Values estimated by a neural network for known or invented materials (not calculations)

CoNbB metallic glass (atomic ratio Co:Nb:B = 62:8:30) by ML-DFT (r2SCAN) (remark: a learned potential made the glass) -> density 8.14 g/cm³